{"formula": "barium tin lead bromide BaSn2PbBr8", "sg": "Pnc2", "xc": "ML-r2SCAN shifted to the HSE06 gap + SOC", "photon energy hν at the 10 per micron onset of direct absorption [eV]": 3.03}
{"formula": "FeSi4Ir2Ru5", "sg": "Immm", "xc": "ML-r2SCAN meta-GGA", "mean atomic volume [Å³/atom]": 13.1}
{"formula": "Mn7Sb14TeO44", "sg": "Amm2", "xc": "ML-r2SCAN+U", "highest spin moment in any atom-centred sphere [μB]": 3.70}
{"formula": "SrMg2Zn2Cu13Pd4Au4", "sg": "P3m1", "xc": "ML-r2SCAN meta-GGA", "average imaginary part of the interband relative permittivity (800–2500 nm)": 42.7}
{"formula": "calcium platinum copper silicide Ca2Pt3CuSi4", "sg": "P-4m2", "xc": "ML-r2SCAN meta-GGA", "interband imaginary permittivity ε″ at 5 eV": 6.75}
{"formula": "Rb3P4OBr2Cl4F7", "sg": "P1", "xc": "ML-HSE06 hybrid DFT", "predicted minimum direct energy gap [eV]": 5.07}
{"formula": "hafnium tetrachloride", "sg": "P2/c", "xc": "ML-r2SCAN+rVV10 and r2SCAN", "Fröhlich α (holes)": 4.8}
{"formula": "NdSm2GdBr4O4", "sg": "P4mm", "xc": "ML-r2SCAN+rVV10", "effective mass of electrons in the (001) plane [mₑ]": 8.6}
{"formula": "lithium cadmium uranium nitride Li4CdU3N8", "sg": "R-3m", "xc": "ML-r2SCAN meta-GGA", "effective mass of holes in the c direction [mₑ]": 2.79}
{"formula": "Ra2BaRuO6", "sg": "Fm-3m", "xc": "ML-r2SCAN meta-GGA", "imaginary part of the dielectric constant at a wavelength of 633 nm": 2.3}
{"formula": "Hf3ScTi23Se6S6", "sg": "P2_1", "xc": "ML-r2SCAN meta-GGA", "average imaginary part of the interband relative permittivity (800–2500 nm)": 40.6}
{"formula": "Rh (001) on top of PtCoO2 (01−12)", "xc": "ML-r2SCAN+rVV10", "remark": "this method failed a lab check", "contact angle [degrees]": 93}
{"formula": "La2BSc2", "sg": "C2/m", "xc": "ML-r2SCAN meta-GGA", "energy width ΔE of the hyperbolic window [eV]": 0.000}
{"formula": "Sc5CO4", "sg": "I4/m", "xc": "ML-r2SCAN meta-GGA", "transverse sound velocity [km s⁻¹]": 5.39}
{"formula": "Hf3Ti2Be15O25", "sg": "P21", "xc": "ML-r2SCAN meta-GGA", "modulus of elasticity [GPa]": 303}
{"formula": "Sr2CaPt4As3", "sg": "P-4m2", "xc": "ML-r2SCAN meta-GGA", "ρ0λ product [×10⁻¹⁶ Ω m²]": 21.7}
{"formula": "mercury copper oxide HgCu3O4", "sg": "Pmn2_1", "case": "Rh_Cu", "xc": "ML-r2SCAN, against HSE06's band edges", "distance of the deepest charge transition level from the closer band edge [eV]": 0.56}
{"formula": "ZrCoIrCr", "sg": "F-43m", "xc": "ML-r2SCAN meta-GGA", "minimum reflectance of the dip [%]": 47.4}
{"formula": "amorphous Si50Ca50 at 2.618 g/cm³", "xc": "ML-r2SCAN+rVV10", "remark": "a learned potential made the glass; the potential biases the coordination", "average CN": 6.1}
{"formula": "PaNi2Te6", "sg": "C2/m", "xc": "ML-r2SCAN+rVV10", "ωp,max [eV]": 2.94}
{"formula": "SrMg2As2 (10-11)/BaO (100) stack, coincidence cell 2", "xc": "ML-r2SCAN+rVV10", "closest atomic contact across the interface [angstrom]": 2.01}
{"formula": "Ac3Si6N11", "sg": "P4bm", "xc": "ML-r2SCAN meta-GGA", "cohesive energy of the solid [eV per atom]": 6.05}
{"formula": "potassium copper phosphide K5CuP2", "sg": "P6_3/mmc", "xc": "ML-r2SCAN+rVV10", "predicted V(∂Eg^dir/∂V) [eV]": -2.92}
{"formula": "Ba2In7CuSn2Pd4", "sg": "Pmm2", "xc": "ML-r2SCAN meta-GGA", "ωp,max [eV]": 4.92}